Approximate values from a learned model for real and hypothetical materials:

B1 Hf5 N4 (Cmcm), (010) facet by ML-r2SCAN+rVV10 -> surface energy 1.86 J/m2
NbReNi4 (2L) by ML-r2SCAN+rVV10 (remark: this method failed a lab check) -> work of separation 0.394 J/m²
W(110) on an A-type sesquioxide-type La2O3(0001) substrate by ML-r2SCAN+rVV10 with HSE06 band edges -> electron barrier 1.45 eV
BiGaO3(001)/TiSi(110) interface by ML-r2SCAN+rVV10 (remark: this method failed a lab check) -> work of separation 1.76 J/m²